According to ML-r2SCAN, Sr2Ca2Zn2TcO8 [C2] has an elastic constant C13 of 76 GPa.

At the ML-r2SCAN level, Sc4RhO2Ag [R-3m] shows an elastic constant C13 of 88 GPa.

According to ML-r2SCAN, Nb3 Pt17 Rh7 Zn3 [Cm] has an elastic constant C13 of 186 GPa.

According to ML-r2SCAN, Cu3 Ta1 [P6_3/mmc] has an elastic constant C13 of 120 GPa.

At the ML-r2SCAN level, β-uranium sesquinitride shows an elastic constant C13 of 128 GPa.

According to ML-r2SCAN, ScFeAu3 [Cmmm] has an elastic constant C13 of 102 GPa.

According to ML-r2SCAN, Ca3Ga3SbSi2O14 [P321] has an elastic constant C13 of 80 GPa.

According to ML-r²SCAN+U, Al1 Cr3 O24 S6 [R3] has an elastic constant C13 of 39 GPa.

According to ML-r2SCAN, La2Ir4SnTi3 [Pmc21] has an elastic constant C13 of 113 GPa.

At the ML-r2SCAN level, ordered Ti0.5Zr0.5N [P4/mmm] shows an elastic constant C13 of 135 GPa.

According to ML-r2SCAN, Sr2VO4F [Pbcm] has an elastic constant C13 of 49 GPa.

According to ML-r2SCAN, ordered ZnGa0.5Al0.5 [C2/m] has an elastic constant C13 of 57 GPa.

According to ML-r2SCAN, Sr2Ir4InSb3 [Fmmm] has an elastic constant C13 of 94 GPa.

At the ML-r2SCAN level, Ba4 Bi2 Pb1 [I-42d] shows an elastic constant C13 of 11 GPa.

According to ML-r²SCAN+rVV10 and r²SCAN, I2 O18 S3 Si2 [P6_3] has an elastic constant C13 of 24 GPa.

According to ML-r2SCAN, Ge1 Pt2 Si1 Sn3 [P-6m2] has an elastic constant C13 of 72 GPa.

According to ML-r²SCAN+U, Cu2 Mn1 O6 Ti1 [R3] has an elastic constant C13 of 139 GPa.

At the ML-r2SCAN level, Ho3 O6 Yb1 [R-3] shows an elastic constant C13 of 112 GPa.

At the ML-r²SCAN+rVV10 and r²SCAN level, Ba1 Ca1 Mg1 Sb2 [Cmc2_1] shows an elastic constant C13 of 22 GPa.

At the ML-r2SCAN level, CeRu2In10 [Cmcm] shows an elastic constant C13 of 52 GPa.

According to ML-r²SCAN+U, Ca4 Co5 O14 Si2 [I4/m] has an elastic constant C13 of 97 GPa.

According to ML-r²SCAN+rVV10, Np1 Rb2 Se4 Tl1 [P2/m] has an elastic constant C13 of 22 GPa.

At the ML-r2SCAN level, Hf1 Ir1 Mg1 Ni6 Zr1 [P-3m1] shows an elastic constant C13 of 115 GPa.

At the ML-r²SCAN+rVV10 level, B1 Se4 Y5 [I4] shows an elastic constant C13 of 29 GPa.